A fitted model's guesses for possibly hypothetical materials.

We ran ML-r2SCAN on CGaNTa in C2/m, monoclinic and found that its elastic constant (C33) is 336 GPa. We ran ML-r²SCAN+rVV10 on C₂₆H₁₀F₂Ru₄S₂ in P-1, triclinic and found that its elastic constant (C33) is 60 GPa. When Ca2Ba11O13 in Immm is calculated with ML-r²SCAN+U, the elastic constant (C33) is 131 GPa. We ran ML-r2SCAN on Ca₂MgS₃ in Immm, orthorhombic and found that its elastic constant (C33) is 127 GPa. When Al₂BiPd₉ in P4/mmm, tetragonal is calculated with ML-r2SCAN, the elastic constant (C33) is 204 GPa. When Cu₂O₇SeW in P2₁/c, monoclinic is calculated with ML-r²SCAN+rVV10, the elastic constant (C33) is 103 GPa. When Mn₃S₂Se₂ in P-1, triclinic is calculated with ML-r2SCAN, the elastic constant (C33) is 87 GPa. When AgIn₅ in Pmma, orthorhombic is calculated with ML-r2SCAN, the elastic constant (C33) is 60 GPa. We ran ML-r2SCAN on Ca₃O₆Te in P2₁/c, monoclinic and found that its elastic constant (C33) is 222 GPa. When Ga₄Mn₄TaZr₃ in Imm2, orthorhombic is calculated with ML-r2SCAN, the elastic constant (C33) is 217 GPa. We ran ML-r2SCAN on Ca3Al2P4 in C2/c and found that its elastic constant (C33) is 101 GPa. We ran ML-r2SCAN on GaLa₆Zr₂ in Fmmm, orthorhombic and found that its elastic constant (C33) is 60 GPa. We ran ML-r2SCAN on CFe₂Gd₂Ge₂ in C2/m, monoclinic and found that its elastic constant (C33) is 162 GPa. We ran ML-r2SCAN on S₅SbSc₅ in C2/m, monoclinic and found that its elastic constant (C33) is 158 GPa. We ran ML-r²SCAN+rVV10 on AgBa₃O₂Sb in Pmn2₁, orthorhombic and found that its elastic constant (C33) is 71 GPa. We ran ML-r2SCAN on Ni2ZnIn3 in Cmmm and found that its elastic constant (C33) is 163 GPa. We ran ML-r2SCAN on CaS₅Sc₄ in I4/m, tetragonal and found that its elastic constant (C33) is 211 GPa. When AsBi₂Co₁₂Gd₂P₈Se₄ in P1, triclinic is calculated with ML-r2SCAN, the elastic constant (C33) is 173 GPa. When Ni₃O₆S in R3, rhombohedral is calculated with ML-r²SCAN+U and HSE06, the elastic constant (C33) is 299 GPa. When As₂O₇Zn₂ in C2/m, monoclinic is calculated with ML-r²SCAN+U, the elastic constant (C33) is 196 GPa. When Ru₅TaZr₄ in P4/mmm, tetragonal is calculated with ML-r2SCAN, the elastic constant (C33) is 334 GPa. We ran ML-r2SCAN on Mn3Ni5 in Cmmm and found that its elastic constant (C33) is 246 GPa. We ran ML-r²SCAN+rVV10 on Mn₃S₉Se₈Si₄V₄ in R-3, rhombohedral and found that its elastic constant (C33) is 99 GPa. When LaThAl2Cu2 in Imm2 is calculated with ML-r2SCAN, the elastic constant (C33) is 122 GPa.